Crystal & Functional & n-SBH [eV] \\
\hline
LiCl(110) (rock salt type) covered by Pb(111) & ML-r2SCAN+rVV10 with HSE06 band edges & 3.8 \\
CaF2(111) (fluorite type) covered by Ir(111) & ML-r2SCAN+rVV10 with HSE06 band edges & 4.6 \\
LiF(110) (rock salt type) covered by Cu(001) & ML-r2SCAN+rVV10 with HSE06 band edges & 5.9 \\
YVO4(110) (zircon type) covered by TiN(001) & ML-r2SCAN+rVV10 with HSE06 band edges & 0.2 \\
ZrO2(110) (polar orthorhombic hafnia structure) covered by CuZn(110) & ML-r2SCAN+rVV10 with HSE06 band edges & 2.0 \\
MgGa2O4(001) (spinel type) covered by Co(0001) & ML-r2SCAN+rVV10 with HSE06 band edges & 1.6 \\
Zr-terminated SrZrO3(010) (orthorhombic perovskite type) covered by Nb(110) & ML-r2SCAN+rVV10 with HSE06 band edges & 1.3 \\
MgWO4(010) (wolframite type) covered by V(110) & ML-r2SCAN+rVV10 with HSE06 band edges & 0.5 \\
PbF2(111) (fluorite type) covered by Zr(0001) & ML-r2SCAN+rVV10 with HSE06 band edges & 2.0 \\
Sn-terminated SrSnO3(010) (orthorhombic perovskite type) covered by Ir(001) & ML-r2SCAN+rVV10 with HSE06 band edges & 1.4 \\
LaAlO3(10−10) (rhombohedral perovskite type) covered by CuZn(110) & ML-r2SCAN+rVV10 with HSE06 band edges & 1.9 \\
Ir(001) on YAlO3(010) (orthorhombic perovskite structure) & ML-r2SCAN+rVV10 with HSE06 band edges & 4.3 \\
NaF(001) (rock salt type) covered by Ni(111) & ML-r2SCAN+rVV10 with HSE06 band edges & 4.0 \\
Ca(111) on Hf-ended SrHfO3(101) (orthorhombic perovskite structure) & ML-r2SCAN+rVV10 with HSE06 band edges & 0.9 \\
CaF2(111) (fluorite type) covered by Cr(110) & ML-r2SCAN+rVV10 with HSE06 band edges & 3.0 \\
HfGeO4(112) (scheelite type) covered by La(001) & ML-r2SCAN+rVV10 with HSE06 band edges & 1.9 \\
BaO-terminated BaTiO3(001) (cubic perovskite type) covered by Pt(001) & ML-r2SCAN+rVV10 with HSE06 band edges & 1.9 \\
W(110) on B2O3(01−11) (trigonal boria structure) & ML-r2SCAN+rVV10 with HSE06 band edges & 3.4 \\
CaTiO3(100) (orthorhombic perovskite type) covered by Rh(001) & ML-r2SCAN+rVV10 with HSE06 band edges & 0.5 \\
Pb-terminated PbTiO3(100) (tetragonal perovskite type) covered by Al3Sc(111) & ML-r2SCAN+rVV10 with HSE06 band edges & 0.8 \\
TiO2(100) (rutile structure) covered by Na(110) & ML-r2SCAN+rVV10 with HSE06 band edges & 0.2 \\
PbWO4(001) (scheelite type) covered by K(110) & ML-r2SCAN+rVV10 with HSE06 band edges & 0.4 \\
La2O3(0001) (A-type sesquioxide type) covered by Mo(110) & ML-r2SCAN+rVV10 with HSE06 band edges & 1.3 \\
In2O3(110) (bixbyite structure) covered by NiAl(110) & ML-r2SCAN+rVV10 with HSE06 band edges & -0.3 \\
La2SiO5(100) (X1 oxyorthosilicate type) covered by Bi(0001) & ML-r2SCAN+rVV10 with HSE06 band edges & 3.3 \\
La(111) on MgTiO3(0001) (ilmenite structure) & ML-r2SCAN+rVV10 with HSE06 band edges & 0.5 \\
YPO4(100) (zircon type) covered by Tl(0001) & ML-r2SCAN+rVV10 with HSE06 band edges & 3.1 \\
AgMg(110) on SrMoO4(001) (scheelite structure) & ML-r2SCAN+rVV10 with HSE06 band edges & 0.6 \\
NaF(001) (rock salt type) covered by NiAl(110) & ML-r2SCAN+rVV10 with HSE06 band edges & 3.3 \\
Y2O3(110) (bixbyite type) covered by NiAl(110) & ML-r2SCAN+rVV10 with HSE06 band edges & 2.1 \\
YPO4(100) (zircon type) covered by CuZn(110) & ML-r2SCAN+rVV10 with HSE06 band edges & 3.6 \\
NaTaO3(120) (orthorhombic perovskite type) covered by Tl(0001) & ML-r2SCAN+rVV10 with HSE06 band edges & -0.1 \\